Machine-learning estimates for known or invented materials (not simulated directly):

compound; space group; method; E_f [eV per atom]
Ag3AmS3; R-3, #148; ML-DFT (r2SCAN); -0.78
Ca2PtAu3Ga4; P21; ML-DFT (r2SCAN); -0.68